Machine-learning estimates for known or invented materials (not first-principles results)

| compound | symmetry | system | method | remark | result |
|---|---|---|---|---|---|
| YGa<sub>2</sub>(0001) [P6/mmm] on a GeS<sub>2</sub>(10-1) [P2<sub>1</sub>/c] substrate | - | - | ML-r2SCAN+rVV10 | this method failed a lab check | work of separation 2.9 J/m² |
| melt-quenched amorphous titanium gallium tantalum oxide (Ga/(Ti+Ga+Ta) = 0.1, Ta/(Ti+Ga+Ta) = 0.04) | - | - | ML-r2SCAN+rVV10 | a learned potential made the glass | Young's modulus 121 GPa |
| Nb<sub>5</sub>Zn<sub>4</sub>Zr | P4/mmm | - | ML-r2SCAN | - | plasma frequency 4.2 eV |
| melt-quenched amorphous Si-Al-O-N (cation ratio Si:Al = 54:46, N/(N+O) = 0.07) | - | - | an ML model of a learned potential | - | density 2.5 g/cm³ |
| Ag<sub>4</sub>Ca<sub>8</sub>Ge<sub>3</sub>Si<sub>9</sub>Zn<sub>16</sub> | Cm | - | ML-r2SCAN | - | plasma frequency 2.7 eV |
| Ge<sub>2</sub>Mg | R-3m | vacancy-mediated germanium self-diffusion, path: the easiest | ML-r2SCAN on a learned potential's paths | - | migration barrier 0.3 eV |
| Si(110)/GdB<sub>6</sub> interface | - | - | ML-r2SCAN | - | interface energy 1.3 J/m² |
| Bi<sub>2</sub>O<sub>16</sub>Sr<sub>2</sub>Te<sub>5</sub>Zn<sub>4</sub> | C2 | - | ML-r2SCANh | without LO-TO splitting | highest zone-center phonon 777 cm⁻¹ |
| FGeO<sub>3</sub>Y | P-62c | - | ML-HSE06 | - | estimated band gap 5.9 eV |
| K(110) [Im-3m] on a Rb<sub>2</sub>O(111) [Fm-3m] substrate | - | - | ML-r2SCAN+rVV10 | this method failed a lab check | work of separation 0.1 J/m² |
| Au3Cu on GaSb(001) | - | - | ML-r2SCAN with HSE06 band edges | this method failed a lab check | electron barrier 0.4 eV |
| Al<sub>4</sub>GaGeTi<sub>2</sub> | Cmmm | - | ML-r2SCAN | - | plasma frequency 4.0 eV |
| Ca<sub>3</sub>In<sub>4</sub>Sc | P4/mmm | In<sub>i</sub> migration, path: the easiest | ML-r2SCAN on a learned potential's paths | - | migration barrier 0.3 eV |
| P6/mmm NbAu2(10-10) on F-43m ZnSe(100) | - | - | ML-r2SCAN+rVV10 | this method failed a lab check | work of separation 2.3 J/m² |
| Cr<sub>4</sub>Pd<sub>9</sub>Rh<sub>3</sub> | P6<sub>3</sub>mc | - | ML-r2SCAN | without LO-TO splitting | highest zone-center phonon 250 cm⁻¹ |
| CuS<sub>5</sub>Zn<sub>4</sub>(0001) surface | R3m | - | ML-BEEF-vdW, on RPBE's structures | - | adsorption energy of OH by BEEF-vdW 0.6 eV |
| amorphous Sb2O5 on InAs | - | - | ML-r2SCAN with hybrid band edges | a learned potential made the glass; this method failed a lab check | electron barrier 0.7 eV |
| Rb<sub>2</sub>Se<sub>3</sub>(010) [Cmc2<sub>1</sub>] on a Cr<sub>2</sub>AlC(10-10) [P6<sub>3</sub>/mmc] substrate | - | - | ML-r2SCAN+rVV10 | this method failed a lab check | work of separation 0.9 J/m² |
| C<sub>16</sub>H<sub>18</sub>NTaS<sub>2</sub> | P-1 | - | ML-r2SCAN+rVV10 | - | hole mass 8 m_e |
| RbNa2TaO4 | I-42m | Cr on Ta's site, in the growth that favours it most | ML-r2SCAN with HSE06 band edges | further charges may be stable | formation energy with Fermi level in mid gap 0.4 eV |
| PdF<sub>4</sub>(100) [Fdd2] on a Ba<sub>2</sub>HfS<sub>4</sub>(001) [I4/mmm] substrate | - | - | ML-r2SCAN+rVV10 | this method failed a lab check | work of separation 1.8 J/m² |
| BaSrZn2Si2 | R-3m | neutral Si vacancy, Si-rich | ML-r2SCAN | - | formation energy 2.0 eV |
| AlGeSe3 | P-31m | at 300 K | ML-r2SCAN | - | isotopically pure lattice thermal conductivity 6 W/(m K) |
| Mo(110) deposited on Mg-terminated cubic perovskite-structured KMgF<sub>3</sub>(001) | - | - | ML-r2SCAN+rVV10 with HSE06 band edges | - | electron barrier 4.0 eV |